compound  space group  system  method  remark  result
Zn(0001) on brookite-type TiO2(001)  -  -  ML-r²SCAN+rVV10  this method failed a lab check  ideal work of separation 0.6 J m⁻²
Cs2LiCl3  P21/c  -  ML-r2SCAN meta-GGA  -  formation energy from the elements -2.2 eV/atom
junction between AlSb and InGaAs (In fraction 0.0625), pseudomorphic on GaP(001)  -  -  ML-HSE06 + SOC  this method failed a lab check  electron barrier from the first layer into the second layer 0.5 eV
MnV2SbO8  P1  -  ML-PBEsol+U  without LO-TO splitting  ω_max(Γ) 879 cm^-1
phosphorus  R-3m, no. 166  titanium dissolved at low concentration  ML-r²SCAN+rVV10  -  E_sol relative to the pure solute element -0.7 eV
Pt3Sn(111) on PbF2(110) (fluorite structure)  -  -  ML-r²SCAN+rVV10 with HSE06 band edges  -  n-type Schottky barrier height 2.9 eV
Cr1 Mg2 Rh3(010) surface  Cmmm, no. 65  -  ML-r2SCAN meta-GGA  -  workfunction 4.3 eV
a-W0.56Te0.32Pb0.12O2.44  -  -  ML-r²SCAN+rVV10  a learned potential made the glass  ρ 6.3 g/cm^3
N6 Sr7 Ti1  Ibam, no. 72  -  ML-r2SCAN meta-GGA  -  me* 0.4 mₑ
a-La0.55Nb0.27Si0.18O1.86  -  -  ML-r2SCAN meta-GGA  a learned potential made the glass  low-frequency dielectric constant 20
Cmcm KCuO2(010) on Pm-3n V3Ge(111)  -  -  ML-r²SCAN+rVV10  this method failed a lab check  ideal work of separation 3.3 J m⁻²
C20H15BrO3S  P21, no. 4  -  ML-r²SCAN+rVV10  -  effective mass of holes 10 mₑ